an Ag(111)/ZnTiO3(10−14) (ilmenite type) stack was studied in ML-r2SCAN+rVV10 (remark: this method failed a lab check), where its W_sep equals 0.77 J/m².
a stack with a mixed oxide of magnesium (75%) and tungsten (25%) between amorphous SiO2 and amorphous HfO2 was studied in ML-r²SCAN (remark: a learned potential made the glass; this method failed a lab check; the HfO2 is largely crystalline), where its V_th shift equals -0.258 V.
Within ML-HSE, the (01-15) rhombohedral AlGdOSi surface (space group R-3m, no. 166) (from the bulk band edges) is found to have an E_vac − E_VBM of 3.97 eV.
rhombohedral C3Cr4Ga2Ti (space group R3m, no. 160) was studied in ML-GGA-PBEsol, where its resistivity ρ at 300 K equals 64 μΩ cm.
Within ML-r2SCAN+rVV10, monoclinic lithium fluorosulfate (space group C2/m, no. 12) is found to have a hole mass of 10.9 m_0.
amorphous Sb65Zn35 oxide was studied in ML-r2SCAN+rVV10 (remark: a learned potential made the glass), where its dens. equals 5.96 g/cm^3.
SrCu4O8 (space group R-3m) was studied in ML-r²SCAN, where its ΔH_f equals -0.91 eV per atom.
tetragonal MoNb5Ti2 (space group I4/mmm, no. 139) was studied in ML-r²SCAN, where its ΔH_f equals 0.02 eV per atom.
Within ML-r²SCAN, the (10-1) monoclinic CuPd2Zn2 surface (space group C2/m, no. 12) is found to have a workfunction of 4.50 eV.
Within ML-r²SCAN, WC-type osmium monoboride is found to have an α_V/3 at 300 K of 4.4 ppm/K.
Within ML-r²SCAN, Sc in Al at 850 K is found to have a grain boundary segregation free energy of -0.36 eV.
Within ML-r²SCAN, SrYSi4N7 (space group P63mc) is found to have a predicted band-gap energy of 3.44 eV.
Within ML-r²SCAN, orthorhombic MgOSSr (space group Cmcm, no. 63) is found to have a ΔH_f of -2.48 eV per atom.
Within ML-HSE, triclinic Bi2Cs2HgIn (space group P-1, no. 2) is found to have a predicted band-gap energy of 0.34 eV.
Within ML-r2SCAN with HSE06's shift, amorphous Ca29.5Mg20.5O50 (remark: a learned potential made the glass; this method failed a lab check) is found to have a predicted E_g (Tauc) of 4.33 eV.
Within ML-r²SCAN, tetragonal Ag3Cu2O20Pb2Se5Tl3 (space group I-4, no. 82) is found to have a hole mass of 10.9 m_0.